Cs9K3U2S12 in R-3 | ML-r2SCAN+rVV10 | electron effective mass for density of states calculations: 22.4 m₀